Estimates, from a fitted model

Columns: ML-estimated average atomic volume [Å³]; ML-estimated Debye temperature θ_D [K]; ML-estimated modulus of compression [gigapascals]
Y₃GaNiTe₇ | 28, 210, 45
PrSc₂Si₂ (C2/m) | 22, 395, 79
Sr2BaMgSi2O8 | 13.1, 484, 110
Li₆La₂Mo₄O₁₇ | 12.9, 378, 66
GaC12N2O6 | 14.6, 293, 18
BaV₂Sr₂O₈ (I4̄2d) | 14.7, 368, 77
Ag₂H₁₂C₃Se₃N₆Cl₂ | 13.2, 196, 15
Tb₂Tl₆Mo₃Br₂₄ | 32, 114, 16
MnAgBr₄O₁₂ | 15.0, 226, 25
Ta₂Ir₄O₁₃ | 11.0, 436, 280
Fe₂.₈₅Cd₀.₁₅Se₄ (C2/m) | 18.5, 204, 33
Sr₅NbGaP₆O₂₄ | 13.5, 446, 70
YbSiAu₂ | 18.6, 176, 110
CeAl₂P₂S₈ | 23, 270, 33
InC4NO5 | 16.5, 233, 21
EuNdAgS₃ | 24, 246, 57